# Surrogate-model predictions for real and hypothetical materials (not first-principles results)

## film of W (110) on wurtzite-structured AlN (10−10)
ML-r2SCAN+rVV10 results
remark: this method failed a lab check
work of separation: 3.06 J/m2

## film of Ta (110) on rock salt-structured ScN (001)
ML-r2SCAN+rVV10 results
remark: this method failed a lab check
work of separation: 2.22 J/m2

## Sc(0001) on Sn-ended Zr2SnC(0001) (211 MAX structure)
ML-r2SCAN+rVV10 results
remark: this method failed a lab check
work of separation: 3.11 J/m2

## film of In (101) on Zr-terminated orthorhombic perovskite-structured SrZrO3 (101)
ML-r2SCAN+rVV10 results
remark: this method failed a lab check
work of separation: 0.72 J/m2

## film of Bi (0001) on rutile-structured OsO2 (110)
ML-r2SCAN+rVV10 results
remark: this method failed a lab check
work of separation: 1.20 J/m2

## Cu(001) on Mg-ended KMgF3(001) (cubic perovskite structure)
ML-r2SCAN+rVV10 results
remark: this method failed a lab check
work of separation: 0.51 J/m2

## Tl(0001) on V2C(111) (ζ-Fe2N structure)
ML-r2SCAN+rVV10 results
remark: this method failed a lab check
work of separation: 1.85 J/m2

## Au(111) on Al-ended Nb2AlC(0001) (211 MAX structure)
ML-r2SCAN+rVV10 results
remark: this method failed a lab check
work of separation: 3.28 J/m2

## film of Pt (111) on rock salt-structured ZrN (001)
ML-r2SCAN+rVV10 results
remark: this method failed a lab check
work of separation: 3.94 J/m2

## film of Ir (111) on litharge-structured SnO (001)
ML-r2SCAN+rVV10 results
remark: this method failed a lab check
work of separation: 2.14 J/m2

## Ag(111) on Al-ended AlB2(10−14) (aluminium diboride structure)
ML-r2SCAN+rVV10 results
remark: this method failed a lab check
work of separation: 1.97 J/m2

## film of TiN (001) on rutile-structured IrO2 (101)
ML-r2SCAN+rVV10 results
remark: this method failed a lab check
work of separation: 3.00 J/m2

## Cu(111) on Al2SiO5(001) (andalusite structure)
ML-r2SCAN+rVV10 results
remark: this method failed a lab check
work of separation: 0.83 J/m2

## film of Pt (001) on wolframite-structured ZnWO4 (010)
ML-r2SCAN+rVV10 results
remark: this method failed a lab check
work of separation: 0.91 J/m2

## film of Ir (001) on scheelite-structured PbWO4 (101)
ML-r2SCAN+rVV10 results
remark: this method failed a lab check
work of separation: 0.94 J/m2

## film of Ni (001) on S-terminated 211 MAX-structured Ti2SC (0001)
ML-r2SCAN+rVV10 results
remark: this method failed a lab check
work of separation: 2.80 J/m2

## film of Au (001) on rock salt-structured CaO (001)
ML-r2SCAN+rVV10 results
remark: this method failed a lab check
work of separation: 0.87 J/m2

## film of Ir (111) on BaO-terminated cubic perovskite-structured BaZrO3 (001)
ML-r2SCAN+rVV10 results
remark: this method failed a lab check
work of separation: 0.85 J/m2

## film of Zn (0001) on Ti-terminated 211 MAX-structured Ti2AlN (0001)
ML-r2SCAN+rVV10 results
remark: this method failed a lab check
work of separation: 3.54 J/m2

## Tl(0001) on LiTaO3(11−20) (lithium niobate structure)
ML-r2SCAN+rVV10 results
remark: this method failed a lab check
work of separation: 0.44 J/m2

## film of NiAl (110) on Sr-terminated orthorhombic perovskite-structured SrHfO3 (101)
ML-r2SCAN+rVV10 results
remark: this method failed a lab check
work of separation: 1.33 J/m2

## Sb(0001) on Si-ended CoSi(111) (FeSi structure)
ML-r2SCAN+rVV10 results
remark: this method failed a lab check
work of separation: 1.34 J/m2

## film of CuAu (101) on andalusite-structured Al2SiO5 (101)
ML-r2SCAN+rVV10 results
remark: this method failed a lab check
work of separation: 0.66 J/m2

## film of CuZn (110) on rock salt-structured KCl (110)
ML-r2SCAN+rVV10 results
remark: this method failed a lab check
work of separation: 0.35 J/m2